Estimated by a model fitted to DFT

CaNb₂O₆(100) with a Hf₅Ge₃(10-10) overlayer by estimated r2SCAN+rVV10 (remark: this method failed a lab check: work of separation) -> work of separation 0.79 J/m²
Sr₂Sn(001) with an Ir₂P(100) overlayer by estimated r2SCAN+rVV10 (remark: this method failed a lab check: work of separation) -> work of separation 2.57 J/m²
PaIr₃(100) with a Hf₃Si₂(100) overlayer by estimated r2SCAN+rVV10 -> work of separation 5.62 J/m²
P-421m BaS3(001) on Pn-3m SiC2N4(100) by estimated r2SCAN+rVV10 -> work of separation 1.29 J/m²
ZrS₂(0001) with a Pt₃Ge₂(001) overlayer by estimated r2SCAN+rVV10 (remark: this method failed a lab check: work of separation) -> work of separation 0.37 J/m²
CaZrO₃(001) covered by CuZn(110) by estimated r2SCAN+rVV10 (remark: this method failed a lab check: a work of adhesion's change between two substrates) -> work of separation 0.99 J/m²
ferroelectric orthorhombic HfO₂(100) with a Hf₂Si(101) overlayer by estimated r2SCAN+rVV10 (remark: this method failed a lab check: work of separation) -> work of separation 2.1 J/m²
GaP(110) with a Gd₂Sn₂O₇(110) overlayer by estimated r2SCAN+rVV10 -> work of separation 0.94 J/m²
Ti₆O(10-10) with a Nb(100) overlayer by estimated r2SCAN+rVV10 -> work of separation 3.98 J/m²
SiO₂(101) (P4₁2₁2) with a ZrRh₃(111) overlayer by estimated r2SCAN+rVV10 (remark: this method failed a lab check: work of separation) -> work of separation 2.79 J/m²
Ni₃Si(110) with a Sc₅Si₃(10-10) overlayer by estimated r2SCAN+rVV10 -> work of separation 4.27 J/m²
cubic ZrO₂(110) with a GdVO₄(110) overlayer by estimated r2SCAN+rVV10 -> work of separation 1.31 J/m²
SiGe(110) with a ScSe(100) overlayer by estimated r2SCAN+rVV10 (remark: this method failed a lab check: work of separation) -> work of separation 1.7 J/m²
tetragonal MoO₂(001) with a ZrGe₂(010) overlayer by estimated r2SCAN+rVV10 -> work of separation 2.42 J/m²
YVO₄(110) with a Ti(0001) overlayer by estimated r2SCAN+rVV10 (remark: this method failed a lab check: work of separation) -> work of separation 2.72 J/m²
Mg₃Nb₆O₁₁(01-12) with a TbTe(100) overlayer by estimated r2SCAN+rVV10 (remark: this method failed a lab check: work of separation) -> work of separation 1.3 J/m²
TiH₂(101) with a Ta₂N(0001) overlayer by estimated r2SCAN+rVV10 -> work of separation 4.34 J/m²
AlGaN₂(100) [wurtzite (11-20)] with a ZrSi₂(010) overlayer by estimated r2SCAN+rVV10 (remark: this method failed a lab check: work of separation) -> work of separation 3.24 J/m²
HfSe₂(0001) with a TeO₃(0001) overlayer by estimated r2SCAN+rVV10 -> work of separation 1.16 J/m²
Mo₂N(001) with a FePd(001) overlayer by estimated r2SCAN+rVV10 -> work of separation 4.66 J/m²
BaZrO₃(110) with a tetragonal GeO₂(100) overlayer by estimated r2SCAN+rVV10 -> work of separation 1.68 J/m²
MoP(10-10) with a V₅Si₃(110) overlayer by estimated r2SCAN+rVV10 -> work of separation 4.3 J/m²
BeSiN₂(010) with a rhombohedral Al₂O₃(01-12) overlayer by estimated r2SCAN+rVV10 -> work of separation 3.52 J/m²
YPd₃(100) with an Y₃Ge₅(011) overlayer by estimated r2SCAN+rVV10 -> work of separation 3.27 J/m²